Task: estimate the ML-r2SCAN+rVV10 with HSE06 band edges result for Pnma SrNbO3(010) on Pnma BiF3(010) (remark: this method failed a lab check).
Answer: n-type barrier height 0.83 eV

Task: estimate the ML-r2SCAN+rVV10 with HSE06 band edges result for the cubic VN(100)/tetragonal AlInP2(100) [zincblende (110)] interface (remark: this method failed a lab check).
Answer: n-type barrier height 1.11 eV

Task: estimate the ML-r2SCAN+rVV10 with HSE06 band edges result for the cubic NiAl(110)/monoclinic SrBi2O4(100) interface (remark: this method failed a lab check).
Answer: n-type barrier height 0.81 eV

Q: What does ML-r2SCAN+rVV10 with HSE06 band edges give for I4/mcm Zr2Ni(110) on P42/nmc HfO2(101) (remark: this method failed a lab check)?
A: The n-type barrier height is 1.71 eV.

Task: estimate the ML-r2SCAN+rVV10 with HSE06 band edges result for the orthorhombic Hf3AlN(001)/cubic GaP(110) interface, fit 3 (remark: this method failed a lab check).
Answer: n-type barrier height 1.11 eV

Task: estimate the ML-r2SCAN+rVV10 with HSE06 band edges result for Fm-3m Pd(111) on F-43m BP(111)A, fit 3 (remark: this method failed a lab check).
Answer: n-type barrier height 1.26 eV

Task: estimate the ML-r2SCAN+rVV10 with HSE06 band edges result for the monoclinic NbAs2(001)/tetragonal ZnF2(100) interface (remark: this method failed a lab check).
Answer: n-type barrier height 1.08 eV

Q: What does ML-r2SCAN+rVV10 with HSE06 band edges give for the cubic CoSi2(110)/ferroelectric orthorhombic ZrO2(110) interface (remark: this method failed a lab check)?
A: The n-type barrier height is 1.61 eV.

Task: estimate the ML-r2SCAN+rVV10 with HSE06 band edges result for the hexagonal NdGa2(10-11)/trigonal Te(10-10) interface (remark: this method failed a lab check; 4f levels left out).
Answer: n-type barrier height 0.29 eV

Task: estimate the ML-r2SCAN+rVV10 with HSE06 band edges result for the cubic TiN(100)/tetragonal CdAs2(110) interface (remark: this method failed a lab check).
Answer: n-type barrier height 0.09 eV

Task: estimate the ML-r2SCAN+rVV10 with HSE06 band edges result for P42/mnm V8N(100) on P-6m2 GaSe(0001) (remark: this method failed a lab check).
Answer: n-type barrier height 1.21 eV

Task: estimate the ML-r2SCAN+rVV10 with HSE06 band edges result for the hexagonal V2AlC(0001)/cubic NaF(100) interface (remark: this method failed a lab check).
Answer: n-type barrier height 2.25 eV

Task: estimate the ML-r2SCAN+rVV10 with HSE06 band edges result for P63/mcm Zr5Si3(10-10) on 4H SiC(11-20) (remark: this method failed a lab check).
Answer: n-type barrier height 1.61 eV

Q: What does ML-r2SCAN+rVV10 with HSE06 band edges give for the hexagonal Hf(0001)/orthorhombic Ag2BaSnSe4(010) interface (remark: this method failed a lab check)?
A: The n-type barrier height is 0.62 eV.

Task: estimate the ML-r2SCAN+rVV10 with HSE06 band edges result for the hexagonal AuSn(10-11)/tetragonal CuAlS2(101) interface (remark: this method failed a lab check).
Answer: n-type barrier height 1.88 eV

Task: estimate the ML-r2SCAN+rVV10 with HSE06 band edges result for the cubic YMg(100)/tetragonal BaSe3(100) interface (remark: this method failed a lab check).
Answer: n-type barrier height 0.76 eV

Q: What does ML-r2SCAN+rVV10 with HSE06 band edges give for the fcc Au(111)/tetragonal ZnF2(100) interface (remark: this method failed a lab check)?
A: The n-type barrier height is 1.36 eV.

Task: estimate the ML-r2SCAN+rVV10 with HSE06 band edges result for the monoclinic TaSb2(10-1)/rhombohedral CuRhO2(10-11) interface (remark: this method failed a lab check).
Answer: n-type barrier height 1.20 eV

Q: What does ML-r2SCAN+rVV10 with HSE06 band edges give for the tetragonal TaO2(100)/rhombohedral Ca2PI(0001) interface (remark: this method failed a lab check)?
A: The n-type barrier height is 1.12 eV.

Task: estimate the ML-r2SCAN+rVV10 with HSE06 band edges result for the orthorhombic ScGe(010)/pyrochlore La2Zr2O7(110) interface (remark: this method failed a lab check).
Answer: n-type barrier height 1.17 eV

Q: What does ML-r2SCAN+rVV10 with HSE06 band edges give for the orthorhombic LaRh(010)/trigonal Te(10-10) interface (remark: this method failed a lab check)?
A: The n-type barrier height is 0.31 eV.

Task: estimate the ML-r2SCAN+rVV10 with HSE06 band edges result for the L21 Co2FeAl(110)/4H-CdBr2(0001) [4H polytype] interface (remark: this method failed a lab check).
Answer: n-type barrier height 0.29 eV

Task: estimate the ML-r2SCAN+rVV10 with HSE06 band edges result for the fcc Au(111)/orthorhombic K2S3(010) interface (remark: this method failed a lab check).
Answer: n-type barrier height 0.99 eV

Task: estimate the ML-r2SCAN+rVV10 with HSE06 band edges result for the orthorhombic Cu2SnTe3(010)/cubic LaP(100) interface (remark: this method failed a lab check).
Answer: n-type barrier height -0.22 eV